Estimated by a model fitted to DFT

Formula & Symmetry & System & Method & Result \\
\hline
diamond-cubic Ge & - & vacancy-assisted diffusion of substitutional Co on Ge sites, q = +1 & estimated r²SCAN & migration barrier 1.05 eV \\
zinc blende GaP & - & Y diffusing interstitially, q = +3 & surrogate r²SCAN & migration barrier 1.73 eV \\
α-Al2O3 & R-3c & Li on Al's site next to Ti on Al's site & ML-predicted HSE & binding energy for $\mathrm{Li_{Al}}$[2−] + $\mathrm{Ti_{Al}}$[+] ⇌ ($\mathrm{Li_{Al}}$–$\mathrm{Ti_{Al}}$)[−] (> 0 is attractive) 1.31 eV \\
monoclinic ZrO$_2$ & - & Nb diffusing interstitially, q = +2 & estimated HSE & migration barrier 2.62 eV \\
C & Fd-3m & In on C's site next to Ti on C's site & surrogate HSE & binding energy for $\mathrm{In_{C}}$[0] + $\mathrm{Ti_{C}}$[0] ⇌ ($\mathrm{In_{C}}$–$\mathrm{Ti_{C}}$)[0] (> 0 is attractive) 2.39 eV \\
MgO & Fm-3m & Sn migration by the interstitial mechanism, rock-salt, charge 0 & estimated r²SCAN & migration barrier 0.87 eV \\
wurtzite GaN & - & Fe diffusing interstitially, q = +3 & ML-HSE & migration barrier 1.55 eV \\
rutile SnO$_2$ & - & $\mathrm{Be_{Sn}}$-$\mathrm{I_{O}}$ & surrogate HSE & binding energy for $\mathrm{Be_{Sn}}$[+] + $\mathrm{I_{O}}$[2+] ⇌ ($\mathrm{Be_{Sn}}$–$\mathrm{I_{O}}$)[3+] (> 0 is attractive) 3.43 eV \\